ML estimates for possibly hypothetical materials (not simulated directly):

When magnesium tin niobium oxide (Mg2SnNb2O8) (C2/c) is calculated with ML-r²SCAN, the electron effective mass is 5.6 m_e. When Ca14Ti7Ge7S43 (Fm-3m) is calculated with ML-r²SCAN, the electron effective mass is 0.87 m_e. We ran ML-r2SCAN+rVV10 on Pb3GeBr8 (R-3m) and found that its electron effective mass is 0.45 m_e. We ran ML-r²SCAN on CsCuFe2Se4 (P2) and found that its electron effective mass is 5.3 m_e.